Machine-learning estimates for real and hypothetical materials (not first-principles results)

formula & symmetry & case & method & remark & ionization energy [eV] \\
\hline
(0 0 1) Ca$_2$MgTeO$_6$ surface & P-1 & from the bulk band edges & ML-hybrid DFT (HSE06) & - & 5.9 \\
Ba2ZrS4 & P42/ncm & (001) surface, from the bulk band edges & ML-DFT (r2SCAN) & - & 4.6 \\
HfTi2O6 & Cm & (010) surface, from the bulk band edges & ML-DFT (r2SCAN) & - & 7.3 \\
K10NaTl3Zn6F26 & I4/mmm & (116) surface, from the bulk band edges & ML-DFT (r2SCAN) & - & 5.7 \\
Sr6Sb3P & P21/c & (10-1) surface, from the bulk band edges & ML-r2SCAN+rVV10 & - & 3.4 \\
La4Sc2O9 & P21/c & (011) surface, from the bulk band edges & ML-hybrid DFT (HSE06) & - & 5.9 \\
K3P & P63/mmc & (10-10) surface, from the bulk band edges & ML-hybrid DFT (HSE06) & - & 2.2 \\
(1 1 0) Be$_2$GeO$_4$ surface & Cmc2$_1$ & from the bulk band edges & ML-hybrid DFT (HSE06) & - & 8.6 \\
(1 0 0) Na$_2$YZr$_3$F$_{17}$ surface & Ibam & from the bulk band edges & ML-hybrid DFT (HSE06) & - & 11.1 \\
(1 0 -1) BaAu$_3$GaS$_4$ surface & P2$_1$/c & from the bulk band edges & ML-r2SCAN+rVV10 & - & 5.3 \\
(1 0 -1) Mg$_2$Nb$_2$O$_7$ surface & P2$_1$/c & from the bulk band edges & ML-DFT (r2SCAN) & - & 7.8 \\
(1 0 -1) CsYGeS$_4$ surface & P2$_1$ & from the bulk band edges & ML-DFT (r2SCAN) & - & 5.4 \\
(2 0 1) CuZnF$_4$ surface & C2/m & from the bulk band edges & ML-hybrid DFT (HSE06) & - & 9.4 \\
C28H22AuN8O6 (-111) surface & No. 2 & from the bulk band edges & ML-hybrid DFT (HSE06) & - & 6.3 \\
(0 0 1) ZnBi$_6$O$_4$(VO$_4$)$_4$ surface & P-1 & from the bulk band edges & ML-DFT (r2SCAN) & - & 6.8 \\
Y3SbO3 & C2/m & (010) surface, from the bulk band edges & ML-DFT (r2SCAN) & - & 2.8 \\
NiZn2Te3 & Cc & (010) surface, from the bulk band edges & ML-hybrid DFT (HSE06) & - & 5.5 \\
K2Lu2HfO6 & C2/m & (001) surface, from the bulk band edges & ML-hybrid DFT (HSE06) & - & 2.9 \\
(1 1 2) YNbO$_4$ surface & I4$_1$/a & from the bulk band edges & ML-hybrid DFT (HSE06) & - & 8.4 \\
(1 0 -3) PoPtW$_8$O$_{30}$ surface & P-1 & from the bulk band edges & ML-r2SCAN+U & - & 7.8 \\
(01-12) RbBa$_3$BiO$_6$ surface & R-3c & from the bulk band edges & ML-DFT (r2SCAN) & - & 3.3 \\
LiMgGeO$_2$(BO$_3$) & Pbam & (0 1 0) face, from the bulk band edges & ML-hybrid DFT (HSE06) & - & 8.0 \\
NdSI & P3221 & (10-12) surface, from the bulk band edges & ML-r2SCAN+rVV10 & 4f levels left out & 6.3 \\
(0 0 1) C$_6$H$_5$K$_2$NaO$_7$ surface & P-1 & from the bulk band edges & ML-r2SCAN+rVV10 & - & 5.4 \\
(001) AlGaSrSe4 surface & P4/nbm, no. 125 & from the bulk band edges & ML-hybrid DFT (HSE06) & - & 4.7 \\
C20H26O16Cu2 & P-1 & (100) surface, from the bulk band edges & ML-hybrid DFT (HSE06) & - & 6.6 \\
(0 0 1) MnAlTl$_2$F$_8$ surface & Immm & from the bulk band edges & ML-r2SCAN+U & - & 5.9 \\
ZrO4 & C2/c & (111) surface, from the bulk band edges & ML-hybrid DFT (HSE06) & - & 7.4 \\
(0 0 1) ordered CuGa$_{0.5}$Al$_{0.5}$Te$_2$ surface & I-42m & from the bulk band edges & ML-hybrid DFT (HSE06) & - & 4.8 \\
CdSnS3 & Pnma & (101) surface, from the bulk band edges & ML-r2SCAN+rVV10 & - & 6.3 \\
KMn(CN)3 & P21/c & (011) surface, from the bulk band edges & ML-hybrid DFT (HSE06) & - & 5.4 \\
(0 0 1) BeSnP$_2$ surface & P-4m2 & from the bulk band edges & ML-DFT (r2SCAN) & - & 5.0 \\